Neural-network predictions

Within ML-r²SCAN, of the electrons alone, at long wavelengths, GdGe₃WN₇ (C2) is found to have a double refraction of 0.115.
CaIn₂Te₄ (I-4) was studied in ML-HSE, where its double refraction equals 0.110.
Within ML-HSE06, of the electrons alone, at long wavelengths, SZrO₃ (Pbam) is found to have a double refraction of 0.128.
Sr₂Ge₂As₃P (C2) was studied in ML-r²SCANh, of the electrons alone, at long wavelengths, where its double refraction equals 0.321.
Within ML-r²SCAN, SrLa₂SnSe₃O₃ (P-4m2) is found to have a double refraction of 0.148.
Within ML-r²SCAN+U, of the electrons alone, at long wavelengths, Mg₃WS₆ (R-3) is found to have a double refraction of 0.092.
Li₅ErO₄ (P2/c) was studied in ML-r²SCANh, of the electrons alone, at long wavelengths, where its double refraction equals 0.040.
Within ML-r²SCAN+U and HSE06, MgMn₂SnO₆ (R3) is found to have a double refraction of 0.075.
Within ML-r²SCAN, thorium oxysulfide (P4/nmm) is found to have a double refraction of 0.081.
CsIn₅S₈ (C2/m) was studied in ML-HSE, where its double refraction equals 0.101.
Li₂CdMg₃Ga₂S₈ (C2/c) was studied in ML-r²SCAN, where its double refraction equals 0.039.
Li₂DyF₅ (Pnma) was studied in ML-r²SCAN0, of the electrons alone, at long wavelengths, where its double refraction equals 0.023.
TiSeO₄ (Pna2₁) was studied in ML-r²SCAN, where its double refraction equals 0.198.
Within ML-r²SCAN, of the electrons alone, at long wavelengths, CaPt₃(CO₃)₄ (R-3) is found to have a double refraction of 0.321.
GdCoB3TeO10 (P21/c) was studied in ML-HSEsol, of the electrons alone, at long wavelengths, where its double refraction equals 0.073.
Sr2TeW2Se3S2 (P1) was studied in ML-HSE, where its double refraction equals 0.723.
SnLa₂ZnSe₅ (I4/mcm) was studied in ML-r²SCAN, where its double refraction equals 0.096.
Within ML-r²SCANh, of the electrons alone, at long wavelengths, InNbO3 (R3m) is found to have a double refraction of 0.102.
Mg₃ZrO₅ (Pca2₁) was studied in ML-r²SCAN, where its double refraction equals 0.052.
Within ML-HSE, KMgZn₂(BO₃)₂F (P-31c) is found to have a double refraction of 0.110.
Within ML-HSE, SrLa₂O₄ (Cmcm) is found to have a double refraction of 0.077.
Sc₂AuInS₅ (Cmc2₁) was studied in ML-r²SCAN, where its double refraction equals 0.233.
Within ML-HSE, SrFe₂O₆ (C2/m) is found to have a double refraction of 0.911.
Within ML-HSE06, of the electrons alone, at long wavelengths, Na₃LaTi₂Nb₂O₁₂ (P-1) is found to have a double refraction of 0.054.
SrCaTePt (P6₃mc) was studied in ML-HSE06, of the electrons alone, at long wavelengths, where its double refraction equals 0.200.
ZrNiP₂Se₂O₁₂ (P3) was studied in ML-r²SCAN+U and HSE06, where its double refraction equals 0.123.
Within ML-r²SCAN, KHoO2 (P21/c) is found to have a double refraction of 0.063.
Rb₂TlNp₂O₇ (P-3m1) was studied in ML-r²SCANh, of the electrons alone, at long wavelengths, where its double refraction equals 0.072.
Ag₃Er(PO₄)₂ (C2/m) was studied in ML-HSE, where its double refraction equals 0.038.
Zn2SnSiP4 (I-4) was studied in ML-r²SCAN, where its double refraction equals 0.019.
Within ML-r²SCAN, Si₂PHN₄ (P-62m) is found to have a double refraction of 0.059.
manganese(II) metaphosphate (C2/c) was studied in ML-r²SCAN+U and HSE06, where its double refraction equals 0.024.